Surrogate-model predictions for possibly hypothetical materials.

With ML-r2SCAN, we obtain for CaY2Mg2 (space group Cmmm, #65) an average imaginary part of the interband relative permittivity (800–2500 nm) of 33.4.
With ML-r2SCAN shifted to the HSE06 gap, we obtain for Ca3V2O8 (space group R-3m) an index of refraction n for 589 nm light of 2.05.